Machine-learning estimates, not calculations

With ML-estimated r2SCAN+rVV10, we obtain for tetragonal Ti4O5(100) grown on orthorhombic PtGe2(101) an interfacial work of separation of 2.32 J m⁻².
Calculations on Ba(110) on B-ended HfB2(0001) (aluminium diboride structure) with ML-estimated r2SCAN+rVV10 (remark: this method has passed no lab check, and failed one on pairs that react) yield an interfacial work of separation of 3.14 J m⁻².
Calculations on orthorhombic Sb2Se3(100) grown on tetragonal InGaP2(100) [zincblende (110)] with ML-estimated r2SCAN+rVV10 yield an interfacial work of separation of 0.39 J m⁻².
Calculations on cubic ScAl3(110) grown on chalcopyrite MgGeP2(101) with ML-estimated r2SCAN+rVV10 (remark: this method failed a lab check: work of separation) yield an interfacial work of separation of 1.63 J m⁻².
Calculations on tetragonal ZrS(001) grown on bcc Cs(110) with ML-estimated r2SCAN+rVV10 yield an interfacial work of separation of 0.47 J m⁻².
Calculations on cubic ZrC(100) grown on MoSi2-type OsAl2(101) with ML-estimated r2SCAN+rVV10 (remark: this method failed a lab check: work of separation) yield an interfacial work of separation of 2.52 J m⁻².
Calculations on trigonal Ta2C(01-11) grown on B2 ErMg(110) with ML-estimated r2SCAN+rVV10 yield an interfacial work of separation of 2.83 J m⁻².
Calculations on tetragonal TaP(103) grown on orthorhombic W2C(111) with ML-estimated r2SCAN+rVV10 yield an interfacial work of separation of 3.32 J m⁻².
With ML-estimated r2SCAN+rVV10, we obtain for orthorhombic YF3(010) grown on orthorhombic FeSe2(001) an interfacial work of separation of 0.35 J m⁻².
Calculations on R-3c IrF3(01-12) on Pnma LaBO3(101) with ML-estimated r2SCAN+rVV10 yield an interfacial work of separation of 1.62 J m⁻².
Calculations on fcc Al(111) grown on cubic BaMoO3(111) with ML-estimated r2SCAN+rVV10 yield an interfacial work of separation of 2.39 J m⁻².
Calculations on trigonal Mg4Ta2O9(0001) grown on hexagonal BeO(10-10) with ML-estimated r2SCAN+rVV10 yield an interfacial work of separation of 1.49 J m⁻².
Calculations on cementite-type Cr3C(011) grown on cubic LuS(100) with ML-estimated r2SCAN+rVV10 yield an interfacial work of separation of 2.48 J m⁻².
Calculations on tetragonal CuAu(101) grown on cubic CdSe(100) with ML-estimated r2SCAN+rVV10 (remark: this method failed a lab check: work of separation) yield an interfacial work of separation of 0.96 J m⁻².
With ML-estimated r2SCAN+rVV10, we obtain for Sr(001) on a LiYF4(101) substrate (remark: this method failed a lab check: a work of adhesion's change between two substrates) an interfacial work of separation of 0.49 J m⁻².
Calculations on R-3m CuAlO2(01-12) on P4/nmm PbBrF(001) with ML-estimated r2SCAN+rVV10 yield an interfacial work of separation of 0.38 J m⁻².
With ML-estimated r2SCAN+rVV10, we obtain for TiSi2(111) [Fddd] grown on orthorhombic CaCl2(100) (remark: this method failed a lab check: work of separation) an interfacial work of separation of 0.21 J m⁻².
Calculations on α-BaCu2S2(101) grown on orthorhombic PbBr2(001) with ML-estimated r2SCAN+rVV10 yield an interfacial work of separation of 0.48 J m⁻².
With ML-estimated r2SCAN+rVV10, we obtain for MAX-phase Ti2AlN(10-10) grown on rhombohedral RbHoO2(0001) (remark: this method failed a lab check: work of separation) an interfacial work of separation of 0.47 J m⁻².
With ML-estimated r2SCAN+rVV10, we obtain for F-43m BeS(110) on R-3m RbTmO2(10-14) an interfacial work of separation of 0.67 J m⁻².
Calculations on orthorhombic LaInO3(001) grown on mullite-type Bi2Al4O9(100) with ML-estimated r2SCAN+rVV10 yield an interfacial work of separation of 0.67 J m⁻².
With ML-estimated r2SCAN+rVV10, we obtain for rhombohedral Bi4Se3(0001) grown on cubic SrSe(100) (remark: this method failed a lab check: work of separation) an interfacial work of separation of 0.35 J m⁻².
Calculations on C15 YRh2(110) grown on cubic Cs2PtCl6(100) with ML-estimated r2SCAN+rVV10 (remark: this method failed a lab check: work of separation) yield an interfacial work of separation of 0.62 J m⁻².
With ML-estimated r2SCAN+rVV10, we obtain for scheelite CaWO4(001) grown on rhombohedral SnSb2Te4(0001) an interfacial work of separation of 0.26 J m⁻².
With ML-estimated r2SCAN+rVV10, we obtain for hexagonal NbAu2(10-10) grown on α-BaCu2S2(001) (remark: this method failed a lab check: work of separation) an interfacial work of separation of 3.53 J m⁻².
With ML-estimated r2SCAN+rVV10, we obtain for Cr(110) on a rutile-type SiO2(100) substrate (remark: this method failed a lab check: a work of adhesion's change between two substrates) an interfacial work of separation of 1.06 J m⁻².
With ML-estimated r2SCAN+rVV10, we obtain for cubic Co2MnSi(110) grown on orthorhombic SrNbO3(010) an interfacial work of separation of 2.37 J m⁻².
With ML-estimated r2SCAN+rVV10, we obtain for Li(110) on TaSi2(11−21) (C40 structure) (remark: this method has passed no lab check, and failed one on pairs that react) an interfacial work of separation of 2.18 J m⁻².
Calculations on CuZn(110) on MoB(110) (α-MoB structure) with ML-estimated r2SCAN+rVV10 (remark: this method has passed no lab check, and failed one on pairs that react) yield an interfacial work of separation of 3.06 J m⁻².
With ML-estimated r2SCAN+rVV10, we obtain for rhombohedral Ga2O3(01-12) grown on orthorhombic Rh2O3(100) an interfacial work of separation of 3.42 J m⁻².
Calculations on hexagonal TaB2(10-11) grown on hexagonal SrAgP(0001) with ML-estimated r2SCAN+rVV10 (remark: this method failed a lab check: work of separation) yield an interfacial work of separation of 1.53 J m⁻².
Calculations on orthorhombic Co2Si(001) grown on rock-salt LiI(100) with ML-estimated r2SCAN+rVV10 (remark: this method failed a lab check: work of separation) yield an interfacial work of separation of 0.62 J m⁻².